According to ML-RPBE, the (100) surface of Ti4BeB2 [P21/c] has an E_ads(H) from RPBE of -1.02 eV.
At the ML-RPBE level, a (010) slab of ZnHgSe2 [Immm] shows an E_ads(H) from RPBE of 0.93 eV.